Output of a DFT surrogate for possibly hypothetical materials (not simulated directly):

At the ML-DFT-HSE06 level, a (010)-oriented Cu2CaSiSe2P2 surface [P2_1] (from the bulk band edges) shows an E_vac − E_VBM of 5.4 eV. At the ML-r2SCAN+rVV10 level, amorphous Al47Si37Hf16 oxide (remark: a learned potential made the glass) shows a modulus of elasticity in tension of 108 GPa. At the ML-r2SCAN+rVV10 level, K2CaY2Te5 [R3m] shows a shear modulus G of 20 GPa. At the ML-r2SCAN+rVV10 level, C13H14BrNO2Mo2 [P2_1] shows a formation energy per atom of -0.2 eV atom⁻¹. At the ML model of a dielectric-dependent hybrid + SOC level, β-In0.25Ga1.75O3/β-Al1.5Ga0.5O3 on β-In0.25Ga1.75O3(−201) (remark: this method failed a lab check) shows a band offset CBM(β-Al1.5Ga0.5O3) − CBM(β-In0.25Ga1.75O3) of 1.1 eV. According to ML-DD-RSH-CAM, K_Ba in BaAuSF [Cmme] (remark: further charges may be stable) has a (0/-) thermodynamic transition level above the valence band edge of 0.1 eV. At the ML-DFT-r2SCAN level, Yb5Cu3Rh [P63/mcm] shows a predicted VBM–CBM gap of 0.0 eV. At the ML-DFT-r2SCAN level, amorphous Ti70Pd20La10 (remark: a learned potential made the glass) shows a ΔE_form of -0.1 eV atom⁻¹. At the ML-r2SCAN+rVV10 level, CaCd2ZnTe4 [I-4] shows a hole eff. mass of 1.0 mₑ. At the ML-HSE06 + SOC level, the SiGe (Ge fraction 0.75)/In0.875Ga0.125As0.125P0.875 heterojunction grown on GaAs(110) (remark: this method failed a lab check) shows a band offset CBM(In0.875Ga0.125As0.125P0.875) − CBM(Si0.25Ge0.75) of 0.0 eV. According to ML-DFT-r2SCAN, PbY2ZrO6 [C2] has a hole eff. mass of 1.8 mₑ. At the ML-DFT-HSE06 level, Rb4CoO4 [C2] shows a predicted VBM–CBM gap of 3.2 eV.